Q: What does ML-HSE06+SOC give for Zn0.125Cd0.875Se/In0.375Al0.625As0.75P0.25 on GaSb(001) (remark: this method failed a lab check)?
A: The VBO (Zn0.125Cd0.875Se relative to In0.375Al0.625As0.75P0.25) is -0.66 eV.

Q: What does ML-HSE06+SOC give for the junction between Si0.875Ge0.0625Sn0.0625 and Si0.65625Ge0.21875Sn0.125 (substrate: Si0.75Ge0.25(001)) (remark: this method failed a lab check)?
A: The VBO (Si0.875Ge0.0625Sn0.0625 relative to Si0.65625Ge0.21875Sn0.125) is -0.35 eV.

Task: estimate the ML-HSE06+SOC result for the junction between In0.9375Al0.0625As0.1875Sb0.8125 and CdSSe (Se content 25%) (substrate: InP(001)) (remark: this method failed a lab check).
Answer: VBO (In0.9375Al0.0625As0.1875Sb0.8125 relative to CdS0.75Se0.25) 2.09 eV

Q: What does ML-HSE06+SOC give for the junction between Si0.5625Ge0.40625Sn0.03125 and Ge (substrate: Si(001)) (remark: this method failed a lab check)?
A: The VBO (Si0.5625Ge0.40625Sn0.03125 relative to Ge) is -0.52 eV.

Task: estimate the ML-HSE06+SOC result for the junction between AlGaAs (Al content 43.75%) and ZnSe (substrate: GaAs(001)) (remark: this method failed a lab check).
Answer: VBO (Al0.4375Ga0.5625As relative to ZnSe) 0.72 eV

Q: What does ML-HSE06+SOC give for the junction between In0.25Ga0.75As0.125Sb0.875 and GaAs (substrate: GaAs(001)) (remark: this method failed a lab check)?
A: The VBO (In0.25Ga0.75As0.125Sb0.875 relative to GaAs) is 1.15 eV.

Q: What does ML-HSE06+SOC give for the junction between Si0.84375Ge0.125Sn0.03125 and In0.0625Al0.0625Ga0.875As (substrate: GaAs(001)) (remark: this method failed a lab check)?
A: The VBO (Si0.84375Ge0.125Sn0.03125 relative to In0.0625Al0.0625Ga0.875As) is 0.04 eV.

Q: What does ML-HSE06+SOC give for the junction between GaAsP (P content 12.5%) and In0.5625Al0.4375As0.75Sb0.25 (substrate: GaAs(001)) (remark: this method failed a lab check)?
A: The VBO (GaAs0.875P0.125 relative to In0.5625Al0.4375As0.75Sb0.25) is -0.42 eV.

Task: estimate the ML-HSE06+SOC result for the junction between InGaAs (In content 87.5%) and AlAsSb (Sb content 87.5%) (substrate: InP(001)) (remark: this method failed a lab check).
Answer: VBO (In0.875Ga0.125As relative to AlAs0.125Sb0.875) -0.26 eV

Task: estimate the ML-HSE06+SOC result for the junction between GaAs and InAlP (In content 93.75%) (substrate: InP(001)) (remark: this method failed a lab check).
Answer: VBO (GaAs relative to In0.9375Al0.0625P) 0.62 eV

Q: What does ML-HSE06+SOC give for the junction between MgZnO (Mg content 31.25%) and AlGaN (Al content 56.25%) (substrate: GaN(0001)) (remark: this method failed a lab check)?
A: The VBO (Mg0.3125Zn0.6875O relative to Al0.5625Ga0.4375N) is 0.17 eV.

Q: What does ML-HSE06+SOC give for the junction between InGaAs (In content 87.5%) and GaAsSb (Sb content 25%) (substrate: InP(001)) (remark: this method failed a lab check)?
A: The VBO (In0.875Ga0.125As relative to GaAs0.75Sb0.25) is -0.19 eV.

Task: estimate the ML-HSE06+SOC result for the junction between InP and Ge (substrate: GaAs(001)) (remark: this method failed a lab check).
Answer: VBO (InP relative to Ge) -0.81 eV

Q: What does ML-HSE06+SOC give for the junction between AlSb and InAlAs (In content 75%) (substrate: In0.9625Ga0.0375P(001)) (remark: this method failed a lab check)?
A: The VBO (AlSb relative to In0.75Al0.25As) is 0.55 eV.

Q: What does ML-HSE06+SOC give for the junction between GaAsSb (Sb content 50%) and AlAsP (P content 18.75%) (substrate: InP(001)) (remark: this method failed a lab check)?
A: The VBO (GaAs0.5Sb0.5 relative to AlAs0.8125P0.1875) is 0.86 eV.

Q: What does ML-HSE06+SOC give for In0.875Al0.125As/AlP0.875Sb0.125 on InAs(001) (remark: this method failed a lab check)?
A: The VBO (In0.875Al0.125As relative to AlP0.875Sb0.125) is 0.04 eV.